A fitted model's guesses for possibly hypothetical materials (not calculations):

Ag3GaSe3 [P21/c] by ML-r2SCAN+rVV10 => effective hole mass 0.81 m0